Machine-learning estimates, not calculations

Within surrogate r2SCAN+rVV10, a film of Al(100) on KDyS₂(101̄4) (remark: this method failed a lab check: work of separation) is found to have a work of separation W_sep of 0.64 J m-2.
a film of V₆Si₅(010) on InBi(001) was studied in surrogate r2SCAN+rVV10, where its work of separation W_sep equals 1.55 J m-2.
a film of HfH₂(112) on V₃Ge(100) was studied in surrogate r2SCAN+rVV10, where its work of separation W_sep equals 3.95 J m-2.
the PtSi(111) (MnP structure)–RuAl(110) interface was studied in surrogate r2SCAN+rVV10 (remark: this method has passed no lab check, and failed one on pairs that react), where its work of separation W_sep equals 3.62 J m-2.
Within surrogate r2SCAN+rVV10, a film of BaCeO₃(010) on LiF(100) is found to have a work of separation W_sep of 0.63 J m-2.
a film of RuAl(110) on MoSe₂(0001) was studied in surrogate r2SCAN+rVV10 (remark: this method failed a lab check: work of separation), where its work of separation W_sep equals 1.2 J m-2.
Within surrogate r2SCAN+rVV10, a film of RbHoSe₂(101̄1) on CaMg₂Bi₂(0001) is found to have a work of separation W_sep of 0.51 J m-2.
Within surrogate r2SCAN+rVV10, Pm-3m VRh3(110) on R-3c LaAlO3(11-20) (remark: this method failed a lab check: work of separation) is found to have a work of separation W_sep of 2.17 J m-2.